Estimates for ideal, clean interfaces

Calculations on I4/mmm Sr4P2O(001) on I-42m Ag2ZnSnS4(001) with ML-r2SCAN+rVV10 yield a work of separation of 1.29 J/m².